Estimates, from a fitted model

For each compound: ML-estimated band gap [eV]; ML-estimated Young's modulus [gigapascals]
CaGe3YSiN7 (P63mc) is 3.8 222
Tl3AsSe4 is 1.3 17.0
Sr3N0.736Li0.184O0.06Sb is 1.0 73
AgBi4Mo2P3O20 is 2.6 83
AlC3PO2I5 is 2.6 14.5
Fe1.57Cr0.43O3 is 1.8 206
Cu2ZnSnS0.93Se3.07 is 1.2 68
CsAgZrS3 is 1.8 51
K2Cd(SeS3)2 is 2.3 26.5
Ni0.981Fe0.0155Mg0.0005Co0.004S is 0.44 132
BeBi2S4 is 1.4 48.4
CuIn0.06Al0.94Se2 is 2.5 75
Sn2.88Ge0.12N4 is 1.8 258
Be2Ge2As3P is 1.5 134
Ni0.6Fe0.4O is 2.7 181
Zn0.25Pd0.75Br2 is 2.0 21.4
EuHg0.97Zn0.03GeSe4 is 2.0 43.2
CsGe0.4Te0.6I3 is 1.2 15.7
Cs2TiBr0.75Cl5.25 is 2.2 18.7
Li2TeMo3O12 is 3.3 64
K2PAgSe4 is 2.2 23.0
Y2CdTe4 is 1.2 43.0
K2Y2Sb2S9 is 2.1 38.4
Be2GeS4 is 3.1 97